* Mg₃Al₂Si₃O₁₂ garnet, Li substituting for Mg: ML-r²SCAN with HSE06 band edges (remark: further charges may be stable) acceptor level (0/−1) above Ev 1.6 eV
* Na(110) on BaF2(110) (fluorite structure): ML-r²SCAN+rVV10 with HSE06 band edges n-type Schottky barrier height 1.8 eV
* Sc₅Rh₄Ge₁₀ (110) in P4/mbm: ML-RPBE adsorption energy of atomic nitrogen at the GGA-RPBE level -0.7 eV
* LiN₃·H₂O in P6₃/mcm, Cu substituting for Li: an ML model of the study of a defect (r²SCAN, against HSE06's band edges) (remark: further charges may be stable) defect formation energy at mid-gap under the most favorable growth conditions 1.4 eV